Machine-learning estimates, not calculations

estimated hybrid DFT (HSE06) run on monoclinic hafnium(IV) oxide (P2_1/c), complex formed by C at the Hf position and Ba at the Hf position finished: association energy for (Ba_Hf-C_Hf)′′′′′′ formed from Ba_Hf′′ + C_Hf′′′′ (positive means attraction) = -0.51 eV
estimated hybrid DFT (HSE06) run on ZrSiO4 (I41/amd), Cu on Zr's site next to interstitial K (remark: shallow levels aren't counted) finished: (0/-1) CTL above the VBM = 1.66 eV
surrogate hybrid DFT (HSE06) run on GeO2 (germanium(IV) oxide) (P4_2/mnm), interstitial C (C_i) diffusion, rutile, doubly negative finished: migration barrier = 1.8 eV
ML-DFT (r2SCAN) run on GaSb (gallium(III) antimonide) (F-43m), Ga-vacancy-assisted migration of Ga-site Ca, zinc-blende, net charge -4 finished: migration barrier = 2.15 eV
ML-hybrid DFT (HSE06) run on HfZrO4 (Pc), La on Hf's site next to a vacancy of Zr, an ordered alloy finished: association energy for neutral defects (positive means attraction) = 1.34 eV
ML-estimated hybrid DFT (HSE06) run on zinc-blende gallium monoarsenide, complex formed by Hf at the Ga position and Cd at the Ga position finished: association energy for (Cd_Ga-Hf_Ga)× formed from Cd_Ga′ + Hf_Ga• (positive means attraction) = 0.32 eV
ML-estimated hybrid DFT (HSE06) run on wurtzite AlN (P63mc), Re on Al's site next to interstitial Co finished: association energy for (Re_Al-Co_i)•••• formed from Re_Al•• + Co_i•• (positive means attraction) = -1.86 eV
ML-estimated hybrid DFT (HSE06) run on Si (elemental silicon) (Fd-3m), Si-vacancy-assisted migration of Si-site Pd, diamond-cubic, net charge 0 finished: migration barrier = 1.32 eV
surrogate hybrid DFT (HSE06) run on bixbyite diindium trioxide (Ia-3), complex formed by S at the O position and Ge at the In position (remark: shallow levels aren't counted) finished: (+7/+5) CTL above the VBM = 0.41 eV
ML-hybrid DFT (HSE06) run on alpha-quartz SiO2 (P3221), Sn on Si's site next to a vacancy of O finished: association energy for neutral defects (positive means attraction) = 1.89 eV
surrogate hybrid DFT (HSE06) run on B4 zinc monoxide, complex formed by interstitial Cu and the O vacancy finished: association energy for (V_O-Cu_i)••• formed from V_O•• + Cu_i• (positive means attraction) = -0.65 eV
ML-predicted hybrid DFT (HSE06) run on bixbyite yttrium sesquioxide, complex formed by the O self-interstitial and Nb at the Y position finished: association energy for (Nb_Y-O_i)× formed from Nb_Y•• + O_i′′ (positive means attraction) = 1.52 eV
estimated hybrid DFT (HSE06) run on ZnTe (zinc telluride) (F-43m), complex formed by Be at the Zn position and Be at the Zn position finished: association energy for (Be_Zn-Be_Zn)× formed from Be_Zn× + Be_Zn× (positive means attraction) = 0.03 eV
ML-predicted hybrid DFT (HSE06) run on monoclinic zirconium(IV) oxide, complex formed by interstitial Co and Si at the O position finished: association energy for (Si_O-Co_i)′′ formed from Si_O′′ + Co_i× (positive means attraction) = 0.77 eV
surrogate hybrid DFT (HSE06) run on wurtzite GaN (P63mc), In on Ga's site next to interstitial Cu finished: association energy for E_F at the VBM (positive means attraction) = 0.04 eV
surrogate hybrid DFT (HSE06) run on zinc-blende boron monoarsenide, complex formed by the As vacancy and Zr at the B position (remark: shallow levels aren't counted) finished: (+1/0) CTL above the VBM = 0.52 eV